Approximate values from a learned model for materials that may not exist (not simulated directly)

crystal  symmetry  functional  CBM effective mass [m_e]
Pb2ScPaO6  R3  ML-r2SCAN+rVV10  10.8
C$_{2}$H$_{13}$NO$_{12}$Se$_{2}$U  P-1  ML-r2SCAN+rVV10  47
KBPO4F  Cc  ML-DFT-r2SCAN  0.56
Sb$_{3}$Re$_{2}$OCl$_{10}$  P-1  ML-r2SCAN+rVV10  7.5
C$_{12}$H$_{18}$Cu$_{3}$N$_{4}$O$_{18}$  P-1  ML-r2SCAN+U+rVV10  21.1
lapieite (CuNiSbS$_{3}$)  -  ML-DFT-r2SCAN  0.89
LiCrGeS3  P21/m  ML-r2SCAN+rVV10  2.21
lecontite (NH$_{4}$NaSO$_{4}$·2H$_{2}$O)  -  ML-r2SCAN+rVV10  0.55
GdAgHgTe$_{3}$  P2$_{1}$/m  ML-r2SCAN+rVV10  0.37
Ba3Zn2O4Br2  I4/mmm  ML-r2SCAN+rVV10  0.38
C$_{22}$H$_{20}$N$_{4}$O$_{6}$  P-1  ML-r2SCAN+rVV10  6.6
ordered K$_{1.5}$Rb$_{0.5}$CaI$_{4}$  P6$_{3}$mc  ML-r2SCAN+rVV10  0.63
BeP$_{2}$S$_{6}$  C2  ML-r2SCAN+rVV10  0.95
KRhP$_{2}$O$_{7}$  P2$_{1}$/c  ML-r2SCAN+rVV10  3.1
BiAlSe  P21/m  ML-r2SCAN+rVV10  0.30
Se$_{5}$H$_{6}$Te$_{4}$  C2/c  ML-r2SCAN+rVV10  0.43
Na$_{2}$Ag$_{2}$GeCl$_{6}$  C2/m  ML-r2SCAN+U+rVV10  0.63
Hg$_{2}$CdTe$_{3}$  Cc  ML-DFT-r2SCAN  0.050
CaH2SBr2  Cmc21  ML-r2SCAN+rVV10  1.08
Li$_{2}$HPO$_{4}$·2H$_{2}$O  P2$_{1}$/c  ML-DFT-r2SCAN  0.57
H36C28NO  P-1  ML-r2SCAN+rVV10  8.4
BiRhSe  P2$_{1}$3  ML-DFT-r2SCAN  0.95
ordered Cs$_{0.75}$Rb$_{0.25}$CaPuCl$_{6}$  P-31c  ML-r2SCAN+U+rVV10  42
KCsMnGeTe$_{4}$  I222  ML-r2SCAN+rVV10  0.65